Estimates, from a fitted model

Columns: ML-estimated ionization potential [eV]; ML-estimated band gap [electronvolts]; ML-estimated static dielectric constant
Ru$_{2}$WO$_{10}$Te$_{2}$, 6.2, 1.71, 27.6
CuZnSeF, 5.5, 2.32, 15.5
In3N4, 5.5, 1.06, 16.4
Al$_{2}$CCl$_{2}$, 6.5, 2.58, 8.4
GaAgAs4Se8, 5.8, 1.46, 19.7
Al$_{0.78}$Ga$_{0.22}$P, 6.2, 2.45, 10.0
Hf$_{0.3}$Zr$_{0.7}$Cl$_{4}$, 8.7, 4.51, 6.0
Sn2SbSe0.8S1.2I3, 5.5, 1.56, 36.4
Cu$_{3}$BiTe$_{3}$, 4.9, 0.39, 27.2
La3P2N5S2, 5.6, 3.43, 17.2
H$_{2}$PbC$_{2}$S$_{2}$N$_{2}$Br$_{2}$, 6.9, 3.15, 11.4
NiBaSeF, 4.2, 1.38, 13.0
Sr2Ca3MnAg3As5, 3.5, 0.56, 18.6
Br$_{11}$Sn$_{5}$Tl, 6.3, 3.02, 30.2
SnK$_{2}$P$_{2}$, 3.5, 1.63, 10.2
InCuNS, 5.4, 1.06, 14.8
H4AuC2N3Cl2, 6.9, 3.12, 4.97
CsTe$_{2}$Cu$_{3}$Co$_{2}$Se$_{4}$, 4.0, 0.66, 12.5
CLi$_{6}$NPbBr$_{3}$, 5.2, 2.22, 11.2
IrO1.5Se0.5, 5.4, 1.30, 12.9